# Values estimated by a neural network for known or invented materials

compound & space group & case & method & remark & result \\
\hline
CoMoTeO$_{6}$ & P2$_{1}$2$_{1}$2, #18 & Mo–Te antisite pair, charge: 0 & ML-DFT-r2SCAN & - & swap energy ΔE$_{swap}$ for two nearby atoms 2.47 eV \\
non-crystalline Al–Zr–Hf–O (16.2 at.% Al, 11.5 at.% Zr, 8.3 at.% Hf and 64 at.% O) & - & - & ML-r2SCAN+rVV10 & a learned potential made the glass & E$_{form}$ -3.50 eV/atom \\
cubic SrO(100)/orthorhombic YF$_{3}$(010) interface & - & - & ML-r2SCAN+rVV10 with HSE06 band edges & - & valence band offset (SrO relative to YF$_{3}$) 4.88 eV \\
tetragonal Cr$_{5}$B$_{3}$(101)/CrB-type NiB(010) & - & - & ML-r2SCAN+rVV10 & this method failed a lab check & work per unit area to separate the interface into two free surfaces 4.24 J/m2 \\
NaLaS$_{2}$(10$\bar{1}$4) surface & R$\bar{3}$m, #166 & - & ML-r2SCAN+rVV10 & - & E$_{vac}$ − E$_{VBM}$ 5.18 eV \\
ZnAlPS & C2/m, #12 & - & ML-r2SCAN and r2SCAN+rVV10 & - & low-frequency dielectric constant 9.2 \\
a-HfO$_{2}$ covered by Y$_{3}$Bi & - & - & ML-DFT-r2SCAN & a learned potential made the glass & unrelaxed work of separation 3.14 J/m2 \\
Tb$_{3}$MgBi$_{3}$Cl$_{6}$O$_{7}$ & P4mm, #99 & - & ML-r2SCAN+rVV10 & - & heat of formation -2.54 eV/atom \\
Ba$_{3}$BiSnO$_{4}$ & Cmcm, #63 & - & ML-r2SCAN, from the Fermi surface & - & average plasma frequency ω$_{p}$ 2.55 eV \\
non-crystalline GeTeSe (atomic ratio Ge:Te:Se = 36:30:34) & - & - & ML-r2SCAN with HSE06's shift & a learned potential made the glass; this method failed a lab check & estimated Tauc band gap 0.80 eV \\
Zn6Pd5Si6 & I4/mmm & (001) surface & an ML model of the study of adsorption in HSE06+D4 (starting from r2SCAN's structures) & - & ΔE$_{ads}$(CO) at the HSE06-D4 level -0.41 eV \\
Hf$_{2}$TiGe$_{4}$ & Cmcm, #63 & - & ML-DFT-r2SCAN & - & heat of formation -0.57 eV/atom \\
FrLiH$_{4}$C$_{6}$S$_{5}$ & Cm, #8 & Al incorporated on the C sublattice, at the chemical potential limit most favorable to the defect & ML-r2SCAN+rVV10 with HSE06 band edges & further charges may be stable & defect formation energy at mid-gap 3.47 eV \\
NaCuGePbSe4 & I-42m & Cu vacancy, in the growth that favours it most & ML-r2SCAN with HSE06 band edges & further charges may be stable & defect formation energy at mid-gap -0.09 eV \\
Sn(100) on Mo2N(101) (anti-anatase structure) & - & - & ML-r2SCAN+rVV10 & this method failed a lab check & reversible work per unit area to separate the interface into two free surfaces 2.12 J/m2 \\
anti-ThCr2Si2-type Gd$_{2}$BiO$_{2}$(001)/anti-K2NiF4-type Ca$_{4}$P$_{2}$O(001) & - & - & ML-r2SCAN+rVV10 & this method failed a lab check & work per unit area to separate the interface into two free surfaces 1.15 J/m2 \\